Estimates for ideal, clean interfaces

crystal, functional, work of separation [J/m²]
BaI2(001)/zinc-blende BN(111)B, estimated r2SCAN+rVV10, 0.8